ML estimates

| Compound | Functional | Mass density ρm [g/cm³] |
|---|---|---|
| amorphous LaSiOxNy (La:Si = 70:30, O:N = 76:24) | an ML model of a learned potential | 5.45 |